Estimates, from a fitted model

Columns: ML-estimated heat of formation [eV/atom]; ML-estimated room-temperature thermal conductivity [W m⁻¹ K⁻¹]; ML-estimated bulk modulus B [GPa]; ML-estimated volume per atom [Å³ per atom]
SrIn₁₂O₁₉ = -1.99 4.81 173 12.83
iridium(III) selenide (Pbcn, no. 60) = -0.37 6.2 142 18.15
anti-bixbyite beryllium phosphide = -0.48 20.9 102 12.69
Al₀.₄₉Y₀.₅₁N = -1.69 7.4 148 13.03
HoNi₄Cd = -0.36 26.1 139 14.39
Ag₃Se₂ = -0.11 0.384 58 21.6
Be3As2 = -0.28 16.2 83 14.31
CsAsS = -0.86 0.71 14.5 34.7
Cd2C2S3I4 = -0.19 0.83 15.0 28.9
Na₉Mo₃Xe₂O₉F₇ = -2.32 1.50 39.2 14.68
Sn₀.₉₆Co₀.₀₄O₂ = -1.96 55 213 11.77
Rb3AlN2 (Ia-3) = -0.40 1.57 35.0 22.7
Bi₅N₃ = 0.35 7.8 56 21.9
Zr₀.₉Sc₀.₁O₁.₉₀₉₁ = -3.81 3.44 185 11.48
RbV(HO₂)₂ = -1.88 1.34 25.5 13.80
Cs₉AlSb₄ = -0.58 0.396 14.5 45.4
GdIO = -2.96 2.73 38.1 24.6
HfFe = -0.29 57 163 15.66
Ho₂Tl = -0.45 7.7 60 27.0
DyW₂P₂ = -0.75 18.4 172 16.58
Gd₂Ga₂Ag₃P₃O₁₅ = -2.42 1.41 104 12.51
FeN₅O₁₄ = -0.42 2.54 19.7 13.01
CeIr = -0.82 12.7 109 22.0
ErAlS3 = -1.84 1.54 69 21.0
V₂Hg₃Se₇S = -0.45 0.473 29.6 25.5
NaEuI₃ = -1.72 0.64 17.0 39.7
O₁₁Ru₂Te₄ = -1.10 2.38 45.7 14.37
I₃Ir (C2/m, no. 12) = -0.22 1.96 22.5 32.3
BiS₀.₁Se₀.₉I = -0.36 0.59 23.2 31.8
Co₈.₇₄Mo₄.₂₆ = -0.03 19.7 247 12.15
cesium selenide = -1.32 0.78 13.8 44.1
CaS₀.₉Mo₀.₁H₄O₆ = -1.71 1.51 38.4 10.38